According to ML-r2SCAN meta-GGA, the (121) surface of La3Ru4Sn4 in Immm has a surface formation energy of 1.02 J/m2.
According to ML-r2SCAN meta-GGA, Mg16Al13(1 0 0) in I-43m has a surface formation energy of 0.77 J/m2.
At the ML-GGA-PBEsol level, Cs6MgNi2N3O27(0 1 0) in Pmmm shows a surface formation energy of 0.10 J/m2.
At the ML-r2SCAN meta-GGA level, Cu2BeBS4(1 1 0) in I-42m shows a surface formation energy of 0.50 J/m2.
At the ML-r2SCAN meta-GGA level, the (100) surface of ScFeBC in P4/nmm shows a surface formation energy of 2.21 J/m2.
According to ML-r2SCAN meta-GGA, K3Pd2H4(1 1 1) in Cmcm has a surface formation energy of 0.30 J/m2.
At the ML-DFT-LDA level, GdAuZn2(1 1 1) in Fm-3m shows a surface formation energy of 1.29 J/m2.
At the ML-r2SCAN meta-GGA level, the (11-20) surface of La5RhTe4 in P63/mmc shows a surface formation energy of 0.66 J/m2.
At the ML-r2SCAN meta-GGA level, the (210) surface of NaTaS3 in Pnma shows a surface formation energy of 0.28 J/m2.
According to ML-r²SCAN+U+rVV10, the (010) surface of CuO2 in P21/c has a surface formation energy of 0.67 J/m2.
At the ML-r²SCAN+rVV10 level, Ca5MnPt2O9(1 1 1) in P222 shows a surface formation energy of 1.45 J/m2.
At the ML-r2SCAN meta-GGA level, the (100) surface of SnO in F-43m shows a surface formation energy of 0.24 J/m2.
According to ML-r²SCAN+rVV10, the (010) surface of GaSiF6·4H2O in P21/c has a surface formation energy of 0.32 J/m2.
According to ML-r²SCAN+rVV10, ZnCa2Te2S(1 0 0) in Cmc21 has a surface formation energy of 0.49 J/m2.
According to ML-r2SCAN meta-GGA, SiTeO5(0 0 1) in Pnma has a surface formation energy of 1.18 J/m2.
At the ML-r2SCAN meta-GGA level, Sc6TeSe5(21-32) in P-6m2 shows a surface formation energy of 0.82 J/m2.